Compound  Symmetry  Functional  Elastic shear modulus [GPa]
VF2  P42/mnm  ML-r²SCAN+U  31.9
CdNa₂Cs₂SbAs  P2₁2₁2₁  ML-r²SCAN  7.2
VWNbO6  P42nm  ML-r²SCAN  98
Pb(N3)Cl  P21/m  ML-r²SCAN  15.8